The (210) facet of AgCdTeCl [P4/mmm] was studied in ML-DFT-r2SCAN, where its VBM depth below vacuum equals 5.25 eV.

Within ML-r2SCAN+rVV10, orthorhombic ZrRuP is found to have a ħω_p of 2.87 eV.